Estimates, from a fitted model

# ML-estimated formation energy [eV atom⁻¹]; ML-estimated atomic volume [Å³]
ScGe6 is -0.22 18.82
WLi3O3N is -1.96 11.97
Ni2Ge [Pnma] is -0.31 11.65
VCo2Te is -0.19 14.10
ScCu3S3 is -0.96 16.47
AlCs3Ge2S7 is -1.17 30.2
CsNaFe2F8 is -2.78 15.23
TaBe2N3 is -1.20 8.99
Cs3Al2H9 is -0.34 20.5
CaH4Br2O2 is -1.52 15.29
LaSeBr is -2.32 29.6
Sn3Ru is -0.18 21.5
BaLiAs is -1.11 26.9
MgBi is -0.27 29.1
Rh2AgYb2K3O8 is -2.02 14.25
CoFeTi2 is -0.39 13.28
CsFeV2O7 is -2.26 16.26
Au9OsHfCa21 is -0.48 29.9
Ce3P4 is -1.47 23.2
cubic Ta3B [Pm-3n, #223] is -0.40 14.61
Dy2GeI2 is -1.36 32.8
PAu3Br12 is -0.28 32.3
RuMn is -0.09 13.37
CuNiS2 is -0.40 16.15